Machine-learning estimates, not calculations

With ML-estimated r²SCAN+rVV10, we obtain for Fm-3m Cu(100) on P-3m1 Cs2PtC2(11-20) (remark: this method failed a lab check: work of separation) a work of separation of 1.15 J/m².